{"formula": "Na2CuAsS4", "sg": "Pc", "case": "O on As's site", "xc": "ML-r²SCAN+rVV10 with HSE06 band edges", "remark": "further charges may be stable", "transition level above valence band (0/-1) [eV]": 1.25}
{"formula": "Cr on Si(110), with segregated Pd", "xc": "ML-r2SCAN", "interface energy [J/m²]": 0.65}
{"formula": "a-Si0.85Y0.15O1.93", "xc": "an ML model of a learned potential", "density [g/cm³]": 2.58}
{"formula": "Zr3ScIn3Ag4S14", "sg": "P1", "case": "(010) surface, from the bulk band edges", "xc": "ML-r2SCAN", "ionization potential [eV]": 6.16}
{"formula": "Sc2CuIrPd28", "sg": "#123", "case": "neutral vacant Sc site (Va(Sc)), Sc-rich", "xc": "ML-r2SCAN", "defect formation energy [eV]": 4.95}
{"formula": "La", "sg": "P63/mmc", "case": "dilute Mn solute", "xc": "ML-r2SCAN", "heat of solution from its element [eV]": 0.63}
{"formula": "K7BaGd2B15O30", "sg": "#155", "xc": "ML-r2SCAN", "mean electron mass [electron masses]": 0.67}
{"formula": "magnesium (0001)/potassium chloride (100) junction", "xc": "ML-r²SCAN+rVV10", "remark": "this method failed a lab check", "work of separation [J/m²]": 0.21}
{"formula": "Ba6Sb2Ru2W4O21", "sg": "P-1", "case": "(01-1) surface", "xc": "an ML model of the study of adsorption in HSE06 (starting from r²SCAN's structures)", "adsorption energy of OH by HSE06 [eV]": -0.51}
{"formula": "amorphous Mn79Ga21 oxide", "xc": "ML-r2SCAN", "remark": "a learned potential made the glass", "static dielectric constant": 11.8}
{"formula": "yttrium scandate (001)/cadmium tin phosphide (110) junction", "xc": "ML-r²SCAN+rVV10", "remark": "this method failed a lab check", "work of separation [J/m²]": 1.25}
{"formula": "titanium aluminide (101) on top of cadmium fluoride (111) (fluorite structure)", "xc": "ML-r²SCAN+rVV10", "remark": "this method failed a lab check", "work of separation [J/m²]": 1.57}
{"formula": "Y4Ni2C5", "sg": "#25", "xc": "ML-r2SCAN", "resistivity at 300 K [μΩ cm]": 62}
{"formula": "KPF6", "sg": "#148", "xc": "ML-r2SCAN", "energy of formation [eV per atom]": -3.05}
{"formula": "YTi3N5", "sg": "#2", "case": "Ge incorporated on the Y sublattice (Ge(Y))", "xc": "ML-r²SCAN with HSE06 band edges", "remark": "further charges may be stable", "transition level above valence band (0/-1) [eV]": 1.42}
{"formula": "Ra2AlPO6", "sg": "#225", "xc": "ML-HSE06", "predicted band gap [eV]": 3.60}
{"formula": "a-Al2O3/thallium interface, interfacial oxygen 2 nm⁻²", "xc": "ML-r2SCAN", "remark": "a learned potential made the glass", "unrelaxed work of separation [J/m²]": 1.44}
{"formula": "CdHfN2", "sg": "#166", "case": "(10-14) facet, from the bulk band edges", "xc": "ML-r2SCAN", "ionization potential [eV]": 4.32}
{"formula": "Na6B2Te3S3", "sg": "Aea2", "xc": "ML-r²SCAN+rVV10", "hole mass [m_e]": 1.12}
{"formula": "La8RhSb2", "sg": "#12", "xc": "ML-r2SCAN", "bulk modulus [GPa]": 39.7}
{"formula": "Sr3V2O7", "sg": "#8", "xc": "ML-HSE06", "electronic permittivity": 4.91}
{"formula": "amorphous titanium yttrium magnesium oxynitride (Y/(Ti+Y+Mg) = 0.26, Mg/(Ti+Y+Mg) = 0.06, N/(N+O) = 0.3)", "xc": "ML-r²SCAN+rVV10", "remark": "a learned potential made the glass", "Young's modulus [GPa]": 137}
{"formula": "Hg3SeS2", "sg": "#20", "case": "(101) facet", "xc": "ML-r2SCAN", "ionization potential [eV]": 5.74}
{"formula": "RbNaCoMnSe3", "sg": "#2", "xc": "ML-r²SCAN, averaged at 300 K, over all directions", "mean hole mass [mₑ]": 5.2}